ML-r²SCAN predicts that TbUNb2Cu2Sb2 (Fm-3m) has an electronic density of states at the Fermi level N(E_F) of 0.454 per eV per atom.

ML-r²SCAN gives VZr (#123) an energetic preference for ferromagnetism over the lowest-lying alternative ordering of -160 meV per magnetic atom.

ML-r²SCAN gives La4VCr3Pt4Au2 (P4mm) a transverse elastic wave velocity v_t of 1.79 km s⁻¹.

ML-r2SCAN+rVV10 gives BiGaO₃ (#148) an electron effective mass along c of 1.39 m_e.

ML-r²SCAN predicts that Na2ZnGeS4 (Pc) has a constant-volume specific heat (Cv, 298 K) of 0.581 kJ/(kg K).

ML-r²SCAN predicts that Bi₃Ga₂TlO₉ (#63) has a longitudinal speed of sound of 4.40 km s⁻¹.

ML-r²SCAN predicts that LaPdCu (#194) has a dielectric loss factor ε″ at 633 nm wavelength of 14.1.

ML-r²SCAN predicts that Mo₅C₃ (#140) has a reflectivity (650 nm) of 61.2 %.